According to ML-r2SCAN+rVV10 with HSE06 band edges, Bi(0001) on top of ZrSiO4(100) has an n-type barrier height of 1.91 eV.
According to ML-r2SCAN+rVV10 with HSE06 band edges, Rh(111) on MgAl2O4(001) (spinel structure) has an n-type barrier height of 3.63 eV.
According to ML-r2SCAN+rVV10 with HSE06 band edges, Pb(111) on SiO2(110) (rutile structure) has an n-type barrier height of 2.66 eV.
At the ML-r2SCAN+rVV10 with HSE06 band edges level, Mo(110) on top of ScN(001) shows an n-type barrier height of -0.30 eV.
According to ML-r2SCAN+rVV10 with HSE06 band edges, Sn(100) on top of rutile-type GeO2(110) has an n-type barrier height of 0.53 eV.
At the ML-r2SCAN+rVV10 with HSE06 band edges level, Pd(001) on top of YTaO4(−111) shows an n-type barrier height of 2.40 eV.
According to ML-r2SCAN+rVV10 with HSE06 band edges, In(101) on top of LiF(001) has an n-type barrier height of 5.87 eV.
At the ML-r2SCAN+rVV10 with HSE06 band edges level, Ag(111) on YF3(111) (β-YF3 structure) shows an n-type barrier height of 4.26 eV.
According to ML-r2SCAN+rVV10 with HSE06 band edges, TiAl(101) on top of Zr-terminated CaZrO3(010) has an n-type barrier height of 1.56 eV.
According to ML-r2SCAN+rVV10 with HSE06 band edges, RuAl(110) on top of GaPO4(01−12) has an n-type barrier height of 2.45 eV.
At the ML-r2SCAN+rVV10 with HSE06 band edges level, Re(0001) on top of Pb-terminated PbTiO3(100) shows an n-type barrier height of 0.89 eV.
According to ML-r2SCAN+rVV10 with HSE06 band edges, Rh(111) on top of TeO2(100) has an n-type barrier height of 2.10 eV.
According to ML-r2SCAN+rVV10 with HSE06 band edges, In(101) on top of rutile-type GeO2(101) has an n-type barrier height of 0.54 eV.
At the ML-r2SCAN+rVV10 with HSE06 band edges level, CuAu(101) on top of tetragonal zirconia-type HfO2(001) shows an n-type barrier height of 1.89 eV.
According to ML-r2SCAN+rVV10 with HSE06 band edges, Be(0001) on top of rutile-type GeO2(110) has an n-type barrier height of 0.54 eV.
According to ML-r2SCAN+rVV10 with HSE06 band edges, Bi(0001) on top of CaF2(111) has an n-type barrier height of 3.98 eV.
According to ML-r2SCAN+rVV10 with HSE06 band edges, Ir(111) on YVO4(100) (zircon structure) has an n-type barrier height of 0.74 eV.
According to ML-r2SCAN+rVV10 with HSE06 band edges, CuAu(101) on LaAlO3(10−10) (rhombohedral perovskite structure) has an n-type barrier height of 2.18 eV.
At the ML-r2SCAN+rVV10 with HSE06 band edges level, Os(0001) on LiF(001) (rock salt structure) shows an n-type barrier height of 6.63 eV.
At the ML-r2SCAN+rVV10 with HSE06 band edges level, Cr(110) on LiF(001) (rock salt structure) shows an n-type barrier height of 5.62 eV.
At the ML-r2SCAN+rVV10 with HSE06 band edges level, AgMg(110) on top of LaInO3(100) shows an n-type barrier height of 1.07 eV.
At the ML-r2SCAN+rVV10 with HSE06 band edges level, Ir(111) on top of Nb2O5(111) shows an n-type barrier height of 0.91 eV.
According to ML-r2SCAN+rVV10 with HSE06 band edges, Fe(110) on top of SrF2(110) has an n-type barrier height of 3.24 eV.
According to ML-r2SCAN+rVV10 with HSE06 band edges, Ni(111) on top of Li2O(110) has an n-type barrier height of 3.62 eV.